Formula; Symmetry; System; Functional; Result
CrP; P-6m2; (10-11) surface; ML-r2SCAN+rVV10; surface energy per unit area 2.15 J m⁻²
Cu2GaInO4; P-3m1, no. 164; neutral oxygen vacancy (V_O), O-rich; ML-DFT (r2SCAN); defect formation energy 3.87 eV